Properties predicted by machine learning for possibly hypothetical materials

crystalline MoNb deposited on a-HfO2
functional: ML-DFT-r2SCAN
remark: a learned potential made the glass
rigid work of separation: 2.57 J/m²

Al3Lu on amorphous ZrO2
functional: ML-DFT-r2SCAN
remark: a learned potential made the glass
rigid work of separation: 2.43 J/m²